{"compound": "film of FePt (101) on CaHBr (001)", "method": "ML-r2SCAN+rVV10 with HSE06 band edges", "remark": "this method failed a lab check", "n-type Schottky barrier height [eV]": 1.7}